Approximate values from a learned model (not first-principles results)

[ML-r2SCAN with HSE06 band edges] Ta2Pd3Se8 [Pbam], Ti on Ta's site, in the growth that favours it most (remark: further charges may be stable): midgap formation energy = 0.4 eV
[ML-r2SCAN with HSE06 band edges] BCu2GaS4 [I-4, no. 82], dysprosium at the copper position, in the growth that favours it most (remark: further charges may be stable): midgap formation energy = 4.5 eV
[ML-r2SCAN with HSE06 band edges] Ag3In3SnS8 [R-3m], V_In center, at the allowed chemical potentials that minimize its formation energy (remark: further charges may be stable): midgap formation energy = 1.7 eV
[an ML model of the study of a defect (r2SCAN, against HSE06's band edges, with one trapped carrier's self-interaction removed)] ZrW2O8 [P213], Al on Zr's site (remark: further charges may be stable): defect formation energy at mid-gap under the most favorable growth conditions = 1.0 eV
[ML-r2SCAN with HSE06 band edges] lutetium orthoniobate (LuNbO4) [P2/c], Ag_Nb center, at the allowed chemical potentials that minimize its formation energy (remark: further charges may be stable): midgap formation energy = 2.5 eV
[ML-r2SCAN with HSE06 band edges] Li2HgSnSe4 [Pc], V_Sn center, at the allowed chemical potentials that minimize its formation energy (remark: further charges may be stable): midgap formation energy = 1.9 eV
[ML-r2SCAN with HSE06 band edges] C9H6CoN8O2 [C2], N vacancy, in the growth that favours it most (remark: further charges may be stable): midgap formation energy = 1.9 eV
[ML-r2SCAN+rVV10 with HSE06 band edges] Ca5Si2As6 [Pbam], Ca on Si's site, in the growth that favours it most (remark: further charges may be stable): midgap formation energy = 1.7 eV
[an ML model of the study of a defect (r2SCAN, against HSE06's band edges, with one trapped carrier's self-interaction removed)] Mg2Hf5O12 [P1], interstitial H (remark: further charges may be stable): defect formation energy at mid-gap under the most favorable growth conditions = 0.9 eV
[an ML model of the study of a defect (r2SCAN, against HSE06's band edges, with one trapped carrier's self-interaction removed)] TiV2O7 [Pa-3], Si_V center (remark: further charges may be stable): defect formation energy at mid-gap under the most favorable growth conditions = 1.2 eV
[ML-r2SCAN with HSE06 band edges] SrReO2(SeO3)F [Pbca], F on O's site, in the growth that favours it most (remark: further charges may be stable): midgap formation energy = 1.0 eV
[ML-r2SCAN with HSE06 band edges] Sr5Nb4O15 [P-3m1], Nb_i center, at the allowed chemical potentials that minimize its formation energy (remark: further charges may be stable): midgap formation energy = -2.4 eV
[ML-r2SCAN with HSE06 band edges] melilite-type Ba2ZnGe2O7, H_i center, at the allowed chemical potentials that minimize its formation energy (remark: further charges may be stable): midgap formation energy = 0.6 eV
[ML-r2SCAN with HSE06 band edges] Cu3POSe3 [Cm], Cl_O center, at the allowed chemical potentials that minimize its formation energy (remark: further charges may be stable): midgap formation energy = 1.3 eV
[an ML model of the study of a defect (r2SCAN, against HSE06's band edges)] InGa3O6 [P-1], Ca_i center (remark: further charges may be stable): defect formation energy at mid-gap under the most favorable growth conditions = 1.5 eV
[ML-r2SCAN with HSE06 band edges] Cs5YMo4O16 [C2/c], V_Y center, at the allowed chemical potentials that minimize its formation energy (remark: further charges may be stable): midgap formation energy = 3.4 eV
[an ML model of the study of a defect (r2SCAN, against HSE06's band edges)] cadmium(II) selenide (CdSe) [F-43m], Ag_i center (remark: further charges may be stable): defect formation energy at mid-gap under the most favorable growth conditions = 0.5 eV
[ML-r2SCAN with HSE06 band edges] Sr2CaO3 [P-3m1], interstitial H, in the growth that favours it most (remark: further charges may be stable): midgap formation energy = 1.0 eV
[ML-r2SCAN with HSE06 band edges] Cu2MgGeSe3S [Cm], V_S center, at the allowed chemical potentials that minimize its formation energy (remark: further charges may be stable): midgap formation energy = 1.7 eV
[ML-r2SCAN with HSE06 band edges] KNa2PO4 [I-42m], V_O center, at the allowed chemical potentials that minimize its formation energy (remark: further charges may be stable): midgap formation energy = 0.9 eV
[ML-r2SCAN with HSE06 band edges] Y4Ga2O9 [P21/c], V_O center, at the allowed chemical potentials that minimize its formation energy (remark: further charges may be stable): midgap formation energy = 0.3 eV
[ML-r2SCAN+rVV10 with HSE06 band edges] MgBa3S4 [P-43m], S_Ba center, at the allowed chemical potentials that minimize its formation energy (remark: further charges may be stable): midgap formation energy = 1.8 eV
[ML-r2SCAN with HSE06 band edges] magnesium tetraboride (MgB4) [Pnma], V_B center, at the allowed chemical potentials that minimize its formation energy (remark: further charges may be stable): midgap formation energy = 2.6 eV
[ML-r2SCAN with HSE06 band edges] Sr2CaP2 [Cmc21], interstitial Sr, in the growth that favours it most (remark: further charges may be stable): midgap formation energy = 0.7 eV